- Sn3CoY9As8Se (I-4, No. 82): ML-r²SCAN G-modulus 44.5 GPa
- KCuS2 (P42/mbc): ML-r2SCAN+rVV10 G-modulus 15.4 GPa
- La5ScN5 (R3m, No. 160): ML-r²SCAN G-modulus 44.8 GPa
- CdHg2Te2S (Pnma, No. 62): ML-r²SCAN G-modulus 12.7 GPa
- AlCo3Te2 (P6_3/mmc, No. 194): ML-r²SCAN G-modulus 19.6 GPa
- LaO2 (Pnna, No. 52): ML-r²SCAN G-modulus 44.3 GPa
- Rh3Sc3Ba3Se8S4 (P2_1, No. 4): ML-r2SCAN+rVV10 G-modulus 29.1 GPa
- CrSc2ZnO6 (P1, No. 1): ML-r²SCAN G-modulus 68 GPa
- SnHf3C (Pm-3m, No. 221): ML-r²SCAN G-modulus 45.0 GPa
- CaCo3P4O14 (P2_1/c, No. 14): ML-r2SCAN+U G-modulus 52 GPa
- Ba3CaZn12In2 (Cmm2): ML-r²SCAN G-modulus 21.9 GPa
- Zn4Cu9La (I4/mcm, No. 140): ML-r²SCAN G-modulus 36.5 GPa
- GaPt2Si (I4/mmm, No. 139): ML-r²SCAN G-modulus 48.6 GPa
- Ga2MnAu4Ca (R-3m, No. 166): ML-r²SCAN G-modulus 19.5 GPa
- CsNaC14Bi6 (R-3m, No. 166): ML-r2SCAN+rVV10 G-modulus 40.6 GPa
- PdMn2Cr (P4/mmm, No. 123): ML-r²SCAN G-modulus 63 GPa